Approximate values from a learned model for real and hypothetical materials:

## tantalum (Ta) in Im-3m, V in dilute solid solution
ML-r²SCAN results
enthalpy of solution from the pure element: 0.31 eV

## amorphous Ge96Nb4 oxide
ML-r²SCAN results
remark: a learned potential made the glass
static relative permittivity: 5.85

## Pb(111) on LaGaO3(010) (orthorhombic perovskite structure)
ML-r2SCAN+rVV10 with HSE06 band edges results
n-type barrier height: 2.51 eV

## MgSiO3 in C2/c, (10-1) surface
ML-r2SCAN+rVV10 results
E_surf: 1.28 J/m^2